Estimates, from a fitted model

For each compound: ML-estimated band-gap energy [eV]; ML-estimated α_L [10⁻⁶/K]; ML-estimated volume per atom [Å³/atom]; ML-estimated Debye temperature [K]
Rb2Sb8Se3: 1.1, 24.0, 34, 152
Ga4GeS7 [Pc, #7]: 3.3, 9.0, 22, 295
GeSe2Sb2S3: 1.6, 16.9, 25, 200
Mg0.1Mn0.9GeN2: 2.7, 4.8, 12.0, 542
Ca2Nb2O6F0.96Cl0.04 [Fd-3m, #227]: 3.0, 10.8, 12.8, 505
K2LiGa3O6: 5.0, 14.9, 13.7, 419
Ba3BiS4Cl: 2.2, 16.8, 30, 205
Ba2Y2TiSe7: 1.0, 14.5, 28, 226